At the ML model of a dielectric-dependent hybrid+SOC level, the interface of β-Ga2O3 with β-AlGaO3, pseudomorphic on β-Al1.5In0.25Ga0.25O3(−201) (remark: this method failed a lab check) shows a hole barrier from the first layer into the second of 0.20 eV.
According to an ML model of a dielectric-dependent hybrid+SOC, β-Al0.75In0.5Ga0.75O3/β-Al1.5Ga0.5O3 on β-AlIn0.25Ga0.75O3(001) (remark: this method failed a lab check) has a hole barrier from the first layer into the second of 0.45 eV.
According to an ML model of a dielectric-dependent hybrid+SOC, KTa0.5Nb0.5O3/Sr0.5Ca0.5SnO3 on CaTiO3(001) (remark: this method failed a lab check) has a hole barrier from the first layer into the second of 0.52 eV.
At the ML model of a dielectric-dependent hybrid+SOC level, the interface of LaInO3 with PbSnO3, pseudomorphic on SrTiO3(001) (remark: this method failed a lab check) shows a hole barrier from the first layer into the second of -0.28 eV.
At the ML model of a dielectric-dependent hybrid+SOC level, the interface of β-AlGaO3 with β-(AlxGa1−x)2O3 (x = 0.375), pseudomorphic on β-Al0.5In0.25Ga1.25O3(−201) (remark: this method failed a lab check) shows a hole barrier from the first layer into the second of -0.07 eV.
At the ML model of a dielectric-dependent hybrid+SOC level, the interface of SrxPb1−xTiO3 (x = 0.5) with KxNa1−xNbO3 (x = 0.5), pseudomorphic on SrTiO3(001) (remark: this method failed a lab check) shows a hole barrier from the first layer into the second of 1.14 eV.
According to an ML model of a dielectric-dependent hybrid+SOC, the interface of SrHfxSn1−xO3 (x = 0.5) with NaSbO3, pseudomorphic on SrTiO3(001) (remark: this method failed a lab check) has a hole barrier from the first layer into the second of 0.21 eV.
At the ML model of a dielectric-dependent hybrid+SOC level, the interface of SrGeO3 with YScO3, pseudomorphic on KTaO3(001) (remark: this method failed a lab check) shows a hole barrier from the first layer into the second of 0.09 eV.
At the ML model of a dielectric-dependent hybrid+SOC level, Sr0.5Ca0.5SnO3/KNbO3 on KTaO3(001) (remark: this method failed a lab check) shows a hole barrier from the first layer into the second of -0.72 eV.
According to an ML model of a dielectric-dependent hybrid+SOC, the interface of NaTaO3 with NaTaxSb1−xO3 (x = 0.5), pseudomorphic on LaScO3(001) (remark: this method failed a lab check) has a hole barrier from the first layer into the second of 0.32 eV.
At the ML model of a dielectric-dependent hybrid+SOC level, the interface of KTaxSb1−xO3 (x = 0.5) with KNbO3, pseudomorphic on KTaO3(001) (remark: this method failed a lab check) shows a hole barrier from the first layer into the second of -0.51 eV.
At the ML model of a dielectric-dependent hybrid+SOC level, the interface of LaScO3 with BaxSr1−xTiO3 (x = 0.5), pseudomorphic on SrTiO3(001) (remark: this method failed a lab check) shows a hole barrier from the first layer into the second of -0.22 eV.
According to an ML model of a dielectric-dependent hybrid+SOC, the interface of β-(InxGa1−x)2O3 (x = 0.125) with β-(AlxGa1−x)2O3 (x = 0.375), pseudomorphic on β-Al0.25Ga1.75O3(−201) (remark: this method failed a lab check) has a hole barrier from the first layer into the second of 0.26 eV.
At the ML model of a dielectric-dependent hybrid+SOC level, the interface of NaSbO3 with BaTiO3, pseudomorphic on SrZr0.75Hf0.25O3(001) (remark: this method failed a lab check) shows a hole barrier from the first layer into the second of -0.64 eV.
At the ML model of a dielectric-dependent hybrid+SOC level, the interface of NaxAg1−xNbO3 (x = 0.5) with PbHfxTi1−xO3 (x = 0.5), pseudomorphic on KTaO3(001) (remark: this method failed a lab check) shows a hole barrier from the first layer into the second of -0.38 eV.
According to an ML model of a dielectric-dependent hybrid+SOC, the interface of PbHfxGe1−xO3 (x = 0.5) with KTaO3, pseudomorphic on PbTiO3(001) (remark: this method failed a lab check) has a hole barrier from the first layer into the second of 0.96 eV.
According to an ML model of a dielectric-dependent hybrid+SOC, the interface of β-Al1.25In0.25Ga0.5O3 with β-(AlxGa1−x)2O3 (x = 0.625), pseudomorphic on β-Ga2O3(001) (remark: this method failed a lab check) has a hole barrier from the first layer into the second of -0.01 eV.
At the ML model of a dielectric-dependent hybrid+SOC level, the interface of β-Ga2O3 with β-Al0.75In0.5Ga0.75O3, pseudomorphic on β-Al0.25Ga1.75O3(010) (remark: this method failed a lab check) shows a hole barrier from the first layer into the second of -0.08 eV.
According to an ML model of a dielectric-dependent hybrid+SOC, the interface of β-(AlxIn1−x)2O3 (x = 0.75) with β-AlGaO3, pseudomorphic on β-Al0.5Ga1.5O3(010) (remark: this method failed a lab check) has a hole barrier from the first layer into the second of -0.23 eV.
At the ML model of a dielectric-dependent hybrid+SOC level, β-Al0.75In0.5Ga0.75O3/β-In0.25Ga1.75O3 on β-Al0.75In0.25GaO3(010) (remark: this method failed a lab check) shows a hole barrier from the first layer into the second of 0.08 eV.
According to an ML model of a dielectric-dependent hybrid+SOC, the interface of β-Al1.25In0.5Ga0.25O3 with β-(AlxGa1−x)2O3 (x = 0.625), pseudomorphic on β-Al1.25In0.25Ga0.5O3(−201) (remark: this method failed a lab check) has a hole barrier from the first layer into the second of 0.45 eV.
According to an ML model of a dielectric-dependent hybrid+SOC, BiGaO3/NaSbO3 on NdScO3(001) (remark: this method failed a lab check) has a hole barrier from the first layer into the second of 1.39 eV.
According to an ML model of a dielectric-dependent hybrid+SOC, SrZr0.25Sn0.75O3/Sr0.5Pb0.5SnO3 on LaInO3(001) (remark: this method failed a lab check) has a hole barrier from the first layer into the second of -0.93 eV.
At the ML model of a dielectric-dependent hybrid+SOC level, the interface of β-LuGaO3 with β-(AlxIn1−x)2O3 (x = 0.75), pseudomorphic on β-Al0.5In0.25Ga1.25O3(−201) (remark: this method failed a lab check) shows a hole barrier from the first layer into the second of 0.37 eV.